Ba₀.₅Sr₀.₅Zr₀.₅Sn₀.₅O₃/Ba₀.₅Pb₀.₅Zr₀.₅Hf₀.₅O₃ on a (001) Ba₀.₅Pb₀.₅Zr₀.₅Hf₀.₅O₃ substrate was studied in an ML model of a dielectric-dependent hybrid + spin-orbit coupling (remark: this method failed a lab check), where its band offset CBM(second layer) − CBM(first layer) equals -1.09 eV.
C and Ce on each other's sites in Ce3CBi [Pm-3m] (charge: 0) was studied in ML-r²SCAN, where its energy required to interchange two atoms on nearby lattice sites equals 6.53 eV.
Within ML-r2SCAN+rVV10 with HSE06 band edges, Fd-3m PrMg2(110) on R-3m Sb2Te3(0001) (remark: this method failed a lab check; 4f levels left out) is found to have a Schottky barrier height for electrons of -0.10 eV.
C10H16N4Se3 [P21] was studied in ML-HSE06, where its electronic dielectric constant equals 3.27.
Within ML-r²SCAN, Rb₃Mo₂Si₂N₈ [C2/m] is found to have a G-modulus of 37.2 GPa.
CsRb₂TlAt₄ [Pmm2] was studied in ML-r2SCAN+rVV10, where its α_V/3 at 300 K equals 27.8 ×10⁻⁶ K⁻¹.
CsBa₇Sb₃Te₂O₂₁ [P1̄] was studied in ML-r²SCAN, where its B_0 equals 75 GPa.
Within ML-r²SCAN, Rb₂Hf₃OF₁₂ [R3̄m] (remark: without LO-TO splitting) is found to have a highest optical phonon frequency at Γ of 675 cm⁻¹.
Within ML-r²SCAN, LiGd₄H₃Cl₈ [Pm] is found to have a B_0 of 28.5 GPa.
Within ML-HSE06, CaLa₂PdO₆ [P2₁/c] is found to have an estimated band gap of 3.56 eV.
Within ML-r²SCAN, Nb₈C [P4/mmm] (remark: without LO-TO splitting) is found to have a highest optical phonon frequency at Γ of 518 cm⁻¹.
Within ML-r²SCAN, Na₂IrTeO₆ [R3] (remark: without LO-TO splitting) is found to have a highest optical phonon frequency at Γ of 689 cm⁻¹.
Within ML-r²SCAN, an amorphous SiO₂–HfO₂ dielectric stack incorporating an interlayer of zirconium oxide (remark: a learned potential made the glass; this method failed a lab check; the HfO2 is largely crystalline) is found to have a threshold-voltage change (ΔV_TH) of -0.091 V.
Within ML-r²SCAN, non-crystalline Si₁₈.₅La₁₀.₅Sc₇.₃O₆₃.₇ (remark: a learned potential made the glass) is found to have a form. energy of -3.34 eV atom⁻¹.
ZrVSi on AlAs(001) was studied in ML-r²SCAN, where its interfacial energy per unit area (γ_int) equals 0.36 J/m2.
Migration of the calcium interstitial in Ca₂SnO₄ [I4₁/acd] (ion charge: 2, path: the easiest) was studied in ML-HSE06 on a learned potential's paths, where its activation energy for migration equals 0.45 eV.